Q: What does ML-DFT (r2SCAN) give for the (100) surface of Y2Pt4H3 (space group I4/mcm)?
A: The surface energy σ is 1.26 J/m^2.

Task: estimate the ML-DFT (r2SCAN) result for the (112) surface of CaMgHg3 (space group I-4m2).
Answer: surface energy σ 0.58 J/m^2

Task: estimate the ML-DFT (r2SCAN) result for the (121) surface of Fe3Rh2Sb (space group P42/m).
Answer: surface energy σ 1.44 J/m^2

Task: estimate the ML-DFT (r2SCAN) result for the (110) surface of Ba4Ca6Ga15Pd6Au4 (space group I-4m2).
Answer: surface energy σ 0.83 J/m^2

Task: estimate the ML-r²SCAN+rVV10 result for the (112) surface of FrCeTe2 (space group P-4n2).
Answer: surface energy σ 0.42 J/m^2

Q: What does ML-DFT (PBEsol) give for the (01-16) surface of Mn2Sn5Te8 (space group P-3m1)?
A: The surface energy σ is 0.28 J/m^2.

Task: estimate the ML-DFT (r2SCAN) result for the (110) surface of Ti2VIn (space group P4/mmm).
Answer: surface energy σ 1.72 J/m^2

Task: estimate the ML-r²SCAN+rVV10 result for the (10-1) surface of Nb2MoO8 (space group P21/m).
Answer: surface energy σ 0.71 J/m^2